{"formula": "Cu2 Fe1 Se4 Si1 (001)", "sg": "I-42m", "case": "from the bulk band edges", "xc": "ML-DFT-HSE06", "ionization potential [eV]": 5.45}
{"formula": "orthorhombic KCaCl3 (112)", "case": "from the bulk band edges", "xc": "ML-r²SCAN+rVV10", "ionization potential [eV]": 7.81}
{"formula": "MgSnAs2", "sg": "I-42d", "case": "(001) surface, from the bulk band edges", "xc": "ML-r²SCAN+rVV10", "ionization potential [eV]": 5.44}
{"formula": "K2 Mo3 O12 Zn2 (001)", "sg": "P2_1/c", "case": "from the bulk band edges", "xc": "ML-DFT-r2SCAN", "ionization potential [eV]": 7.19}
{"formula": "Bi6 Mo1 O12 (0001)", "sg": "R-3", "case": "from the bulk band edges", "xc": "ML-DFT-r2SCAN", "ionization potential [eV]": 5.77}
{"formula": "Ca1 Te6 Th1 Y2 (2-1-12)", "sg": "P-31m", "case": "from the bulk band edges", "xc": "ML-DFT-HSE06", "ionization potential [eV]": 5.64}
{"formula": "Ge1 P4 Zn2 (001)", "sg": "Pnma", "case": "from the bulk band edges", "xc": "ML-DFT-r2SCAN", "ionization potential [eV]": 5.05}
{"formula": "As2 Ba1 Zn2 (201)", "sg": "Pnma", "case": "from the bulk band edges", "xc": "ML-DFT-r2SCAN", "ionization potential [eV]": 3.59}
{"formula": "Mo2 Ni1 O10 V2 (010)", "sg": "P-1", "case": "from the bulk band edges", "xc": "ML-r²SCAN+U", "ionization potential [eV]": 6.15}
{"formula": "Ag3 Rb1 Se4 Zr1 (311)", "sg": "P-43m", "case": "from the bulk band edges", "xc": "ML-r²SCAN+rVV10", "ionization potential [eV]": 4.68}
{"formula": "O6 Si2 Ti1 (110)", "sg": "C2/c", "case": "from the bulk band edges", "xc": "ML-DFT-r2SCAN", "ionization potential [eV]": 7.72}
{"formula": "Bi2 O6 Sr1 (10-12)", "sg": "P-31m", "case": "from the bulk band edges", "xc": "ML-DFT-HSE06", "ionization potential [eV]": 8.37}
{"formula": "PbFCl-type LaSF (100)", "case": "from the bulk band edges", "xc": "ML-DFT-HSE06", "ionization potential [eV]": 6.02}
{"formula": "Cr2 O10 P2 Sr1 (10-1)", "sg": "P-1", "case": "from the bulk band edges", "xc": "ML-DFT-HSE06", "ionization potential [eV]": 7.57}
{"formula": "FrTaF6", "sg": "R-3", "case": "(0001) surface, from the bulk band edges", "xc": "ML-DFT-r2SCAN", "ionization potential [eV]": 9.52}
{"formula": "Cu1 S7 Sc3 Sn1 (10-10)", "sg": "P6_3", "case": "from the bulk band edges", "xc": "ML-DFT-r2SCAN", "ionization potential [eV]": 5.86}
{"formula": "Cu3 Ho2 Rb1 S5 (100)", "sg": "Pmn2_1", "case": "from the bulk band edges", "xc": "ML-DFT-r2SCAN", "remark": "4f levels left out", "ionization potential [eV]": 4.28}
{"formula": "Cl3 O1 Ta1 (010)", "sg": "P2_1/c", "case": "from the bulk band edges", "xc": "ML-DFT-HSE06", "ionization potential [eV]": 8.83}
{"formula": "La3 Mn1 S7 Sb1 (10-10)", "sg": "P6_3", "case": "from the bulk band edges", "xc": "ML-DFT-HSE06", "ionization potential [eV]": 5.15}
{"formula": "Ga3 O6 Sc1 (11-1)", "sg": "P2/m", "case": "from the bulk band edges", "xc": "ML-DFT-r2SCAN", "ionization potential [eV]": 7.61}
{"formula": "Ca1 O6 P1 V1 (11-20)", "sg": "P3m1", "case": "from the bulk band edges", "xc": "ML-DFT-HSE06", "ionization potential [eV]": 8.85}
{"formula": "C14 F8 O6 Sb1 (111)", "sg": "C2/m", "case": "from the bulk band edges", "xc": "ML-r²SCAN+rVV10", "ionization potential [eV]": 6.45}
{"formula": "Cd(SH)2", "sg": "P-1", "case": "(013) surface, from the bulk band edges", "xc": "ML-DFT-HSE06", "ionization potential [eV]": 6.65}
{"formula": "In1 O4 P1 (10-10)", "sg": "P3_121", "case": "from the bulk band edges", "xc": "ML-DFT-r2SCAN", "ionization potential [eV]": 8.93}